ML estimates for possibly hypothetical materials.

FrRb8Li3Fe4F24 [No. 225] by ML-r2SCAN+U shifted to the HSE06 gap => estimated excess of the optical onset over the energy gap 0.65 eV
SrGeS4 [P4/nmm] by ML-r2SCAN+rVV10 shifted to the HSE06 gap => estimated excess of the optical onset over the energy gap 0.44 eV
scandium orthotantalate [No. 88] by ML-r2SCAN shifted to the HSE06 gap => estimated excess of the optical onset over the energy gap 0.14 eV
Cd3NbAs3O [No. 62] by ML-r2SCAN shifted to the HSE06 gap => estimated excess of the optical onset over the energy gap 0.37 eV
ZnNb4(PO4)6 [No. 2] by ML-r2SCAN+U shifted to the HSE06 gap => estimated excess of the optical onset over the energy gap 0.04 eV
Ba5Ca4FeN2O7 [No. 2] by ML-r2SCAN shifted to the HSE06 gap => estimated excess of the optical onset over the energy gap 0.23 eV
Ra3Sc2O5Br2 [No. 139] by ML-r2SCAN shifted to the HSE06 gap => estimated excess of the optical onset over the energy gap 0.38 eV
In3Ga3As4P2 [No. 8] by ML-r2SCAN+rVV10 shifted to the HSE06 gap => estimated excess of the optical onset over the energy gap 0.10 eV
NiTiTeO6 [No. 163] by ML-r2SCAN+U shifted to the HSE06 gap => estimated excess of the optical onset over the energy gap 0.20 eV
LuBiO3 [R3m] by ML-r2SCAN+rVV10 shifted to the HSE06 gap => estimated excess of the optical onset over the energy gap 0.21 eV
GaMn3Se3 [P63/m] by ML-r2SCAN shifted to the HSE06 gap => estimated excess of the optical onset over the energy gap 0.13 eV
CaBiBSe4 [No. 12] by ML-r2SCAN+rVV10 shifted to the HSE06 gap => estimated excess of the optical onset over the energy gap 0.45 eV
Zn2AlCr3Se8 [No. 166] by ML-r2SCAN shifted to the HSE06 gap => estimated excess of the optical onset over the energy gap 0.28 eV
La2Gd4Ir3O18 [Pbcn] by ML-r2SCAN shifted to the HSE06 gap => estimated excess of the optical onset over the energy gap 0.08 eV
Sr2ThTe4 [No. 55] by ML-r2SCAN+rVV10 shifted to the HSE06 gap => estimated excess of the optical onset over the energy gap 0.64 eV
ordered Hf0.5Ti0.5O2 [No. 2] by ML-r2SCAN shifted to the HSE06 gap => estimated excess of the optical onset over the energy gap 0.12 eV
AgMnO4 [P21/c] by ML-r2SCAN shifted to the HSE06 gap => estimated excess of the optical onset over the energy gap 0.09 eV
C16H18Ga2 [No. 43] by ML-r2SCAN+rVV10 shifted to the HSE06 gap => estimated excess of the optical onset over the energy gap 0.06 eV
RbAc(SeO4)2 [No. 147] by ML-r2SCAN shifted to the HSE06 gap => estimated excess of the optical onset over the energy gap 0.63 eV
RbK4CuAs2 [No. 194] by ML-r2SCAN+rVV10 shifted to the HSE06 gap => estimated excess of the optical onset over the energy gap 0.68 eV
CsNi(OCN)3 [P21/c] by ML-r2SCAN shifted to the HSE06 gap => estimated excess of the optical onset over the energy gap 0.08 eV
Ca6Ag2H16OsRu3 [No. 63] by ML-r2SCAN shifted to the HSE06 gap => estimated excess of the optical onset over the energy gap 0.21 eV
Li6MnBr8 [No. 225] by ML-r2SCAN+U+rVV10 shifted to the HSE06 gap => estimated excess of the optical onset over the energy gap 0.49 eV
BaYAgTe3 [No. 12] by ML-r2SCAN+rVV10 shifted to the HSE06 gap => estimated excess of the optical onset over the energy gap 0.70 eV
C18H4BaF10N2O4 [No. 2] by ML-r2SCAN+rVV10 shifted to the HSE06 gap => estimated excess of the optical onset over the energy gap 0.04 eV
tavorite lithium nickel fluorosulfate by ML-r2SCAN+U shifted to the HSE06 gap => estimated excess of the optical onset over the energy gap 0.11 eV
Ti3Mn2Tl2O11 [No. 1] by ML-r2SCAN+U shifted to the HSE06 gap => estimated excess of the optical onset over the energy gap 0.42 eV
Ag3TaSe4 [No. 215] by ML-r2SCAN shifted to the HSE06 gap => estimated excess of the optical onset over the energy gap 0.57 eV
(NH4)2S5 [No. 14] by ML-r2SCAN+rVV10 shifted to the HSE06 gap => estimated excess of the optical onset over the energy gap 0.16 eV
Cu2MnNp2S6 [C2/m] by ML-r2SCAN shifted to the HSE06 gap => estimated excess of the optical onset over the energy gap 0.14 eV
lithium tetraselenophosphate [No. 31] by ML-r2SCAN shifted to the HSE06 gap => estimated excess of the optical onset over the energy gap 0.47 eV
Mn4H10BrNO [No. 102] by ML-r2SCAN+rVV10 shifted to the HSE06 gap => estimated excess of the optical onset over the energy gap 0.35 eV